Sb5Mo3O16 [P321, no. 150]
functional: ML-r²SCAN
remark: without LO-TO splitting
highest-frequency Γ mode without LO–TO splitting: 930 cm⁻¹

GaBe2CuS4 [I-4, no. 82]
functional: ML-r2SCAN+rVV10
remark: without LO-TO splitting
highest-frequency Γ mode without LO–TO splitting: 565 cm⁻¹

TiCoCa2O6 [P21/c, no. 14]
functional: ML-r2SCAN+U
remark: without LO-TO splitting
highest-frequency Γ mode without LO–TO splitting: 771 cm⁻¹

Ba2Si5As8 [Pmn21, no. 31]
functional: ML-r²SCAN
remark: without LO-TO splitting
highest-frequency Γ mode without LO–TO splitting: 448 cm⁻¹

ZnRu2Fe [P4/mmm, no. 123]
functional: ML-r²SCAN
remark: without LO-TO splitting
highest-frequency Γ mode without LO–TO splitting: 267 cm⁻¹

LaNa2RbCl6 [R3, no. 146]
functional: ML-r2SCAN+rVV10
remark: without LO-TO splitting
highest-frequency Γ mode without LO–TO splitting: 257 cm⁻¹

Ba2ZrTe2Se6O2 [P4bm]
functional: ML-r²SCAN
remark: without LO-TO splitting
highest-frequency Γ mode without LO–TO splitting: 665 cm⁻¹

Ga6Al3EuCaO16 [Cc, no. 9]
functional: ML-r²SCAN
remark: without LO-TO splitting
highest-frequency Γ mode without LO–TO splitting: 828 cm⁻¹

IrY3O6 [R-3, no. 148]
functional: ML-r²SCAN
remark: without LO-TO splitting
highest-frequency Γ mode without LO–TO splitting: 642 cm⁻¹

Fe17O6F32 [P4/mbm, no. 127]
functional: ML-r2SCAN+U
remark: without LO-TO splitting
highest-frequency Γ mode without LO–TO splitting: 723 cm⁻¹

Na2RuO5B [Cmcm, no. 63]
functional: ML-r2SCAN+U
remark: without LO-TO splitting
highest-frequency Γ mode without LO–TO splitting: 1299 cm⁻¹

Sc2Ca3SrSb2O12 [Pn-3, no. 201]
functional: ML-r²SCAN
remark: without LO-TO splitting
highest-frequency Γ mode without LO–TO splitting: 780 cm⁻¹

Sr2Cu2In [R-3m]
functional: ML-r2SCAN+rVV10
remark: without LO-TO splitting
highest-frequency Γ mode without LO–TO splitting: 170 cm⁻¹

Rb4PbO4 [P-1]
functional: ML-r²SCAN
remark: without LO-TO splitting
highest-frequency Γ mode without LO–TO splitting: 557 cm⁻¹

CeDySbPS6 [P-3m1]
functional: ML-r2SCAN+rVV10
remark: without LO-TO splitting
highest-frequency Γ mode without LO–TO splitting: 527 cm⁻¹

NaSrSb [Pnma]
functional: ML-r2SCAN+rVV10
remark: without LO-TO splitting
highest-frequency Γ mode without LO–TO splitting: 178 cm⁻¹

Mg3Te2Se [Cc, no. 9]
functional: ML-r²SCAN
remark: without LO-TO splitting
highest-frequency Γ mode without LO–TO splitting: 286 cm⁻¹

Sn4Cu3CaO12 [Im-3, no. 204]
functional: ML-r²SCAN
remark: without LO-TO splitting
highest-frequency Γ mode without LO–TO splitting: 704 cm⁻¹

Pb2ZrSrF10 [P-3m1, no. 164]
functional: ML-r²SCAN
remark: without LO-TO splitting
highest-frequency Γ mode without LO–TO splitting: 512 cm⁻¹

ZrRa2As4S14 [P1, no. 1]
functional: ML-r²SCAN
remark: without LO-TO splitting
highest-frequency Γ mode without LO–TO splitting: 463 cm⁻¹

In5Ga3Te4Pb2Se6 [I4/mcm, no. 140]
functional: ML-r²SCAN
remark: without LO-TO splitting
highest-frequency Γ mode without LO–TO splitting: 235 cm⁻¹

CaRh4Al8 [I4/mmm]
functional: ML-r²SCAN
remark: without LO-TO splitting
highest-frequency Γ mode without LO–TO splitting: 387 cm⁻¹

ScYSbAs [Pna21, no. 33]
functional: ML-r2SCAN+rVV10
remark: without LO-TO splitting
highest-frequency Γ mode without LO–TO splitting: 239 cm⁻¹

Zn3MgCl8 [P213, no. 198]
functional: ML-r2SCAN+rVV10
remark: without LO-TO splitting
highest-frequency Γ mode without LO–TO splitting: 373 cm⁻¹

Sc2Sr3C3O12 [Ia-3d, no. 230]
functional: ML-r²SCAN
remark: without LO-TO splitting
highest-frequency Γ mode without LO–TO splitting: 1370 cm⁻¹

V2InBiO8 [P-3m1, no. 164]
functional: ML-r2SCANh
remark: without LO-TO splitting
highest-frequency Γ mode without LO–TO splitting: 978 cm⁻¹

Ni14Tl3ScO20 [P-1, no. 2]
functional: ML-r2SCAN+U
remark: without LO-TO splitting
highest-frequency Γ mode without LO–TO splitting: 573 cm⁻¹

CaNi6ZnO8 [P-1]
functional: ML-r²SCAN
remark: without LO-TO splitting
highest-frequency Γ mode without LO–TO splitting: 562 cm⁻¹

V7TaO12 [P1, no. 1]
functional: ML-r2SCAN+U
remark: without LO-TO splitting
highest-frequency Γ mode without LO–TO splitting: 690 cm⁻¹

KGaS2O8 [C2/m, no. 12]
functional: ML-r²SCAN
remark: without LO-TO splitting
highest-frequency Γ mode without LO–TO splitting: 1301 cm⁻¹

Ga2ZnS4 [C2/c, no. 15]
functional: ML-r²SCAN
remark: without LO-TO splitting
highest-frequency Γ mode without LO–TO splitting: 402 cm⁻¹

SrCuSbSe3 [P21/m]
functional: ML-r2SCAN+rVV10
remark: without LO-TO splitting
highest-frequency Γ mode without LO–TO splitting: 189 cm⁻¹